Neural-network predictions (not first-principles results).

amorphous Ga<sub>17</sub>Ge<sub>26</sub>Si<sub>13</sub>Te<sub>44</sub> / an ML model of a learned potential / density ρ 4.87 g/cm^3
amorphous Sb<sub>16</sub>P<sub>35</sub>Te<sub>49</sub> / an ML model of a learned potential / density ρ 5.34 g/cm^3
amorphous Sb59Y36Ti5 oxynitride with 14% N / an ML model of a learned potential / density ρ 5.09 g/cm^3
amorphous Si56Al36Ta8 oxide / an ML model of a learned potential / density ρ 2.79 g/cm^3